Estimated by a model fitted to DFT

Formula; Method; Remark; Work of separation [J/m²]
TiRu(100) deposited on ErMg(110); surrogate r2SCAN+rVV10; -; 3.92
Pm-3m ScAl3(110) on P63/mcm Hf5Ge3(10-10); surrogate r2SCAN+rVV10; -; 3.15
NaBr(100) deposited on LaOS(201); surrogate r2SCAN+rVV10; -; 0.47
PtSn(101̄0) deposited on Cs₂HgO₂(001); surrogate r2SCAN+rVV10; this method failed a lab check: work of separation; 0.37
MgSe₂(110) deposited on AgAlSe₂(101); surrogate r2SCAN+rVV10; -; 0.77
Ce(111) on a WB(110) (α-MoB structure) substrate; surrogate r2SCAN+rVV10; this method has passed no lab check, and failed one on pairs that react; 3.44
NbTe₄(110) deposited on Ca₃PN(100); surrogate r2SCAN+rVV10; this method failed a lab check: work of separation; 1.23
WN(101̄0) deposited on LaPt₂(111); surrogate r2SCAN+rVV10; -; 2.29
Si(111) deposited on BAs(111)A; surrogate r2SCAN+rVV10; -; 2.49
HoTl(110) deposited on RbSmO₂(101̄4); surrogate r2SCAN+rVV10; this method failed a lab check: work of separation; 1.1
ThP(100) deposited on NbAs(101); surrogate r2SCAN+rVV10; -; 1.76
NdZn(110) deposited on Si₂N₂O(110); surrogate r2SCAN+rVV10; this method failed a lab check: work of separation; 2.25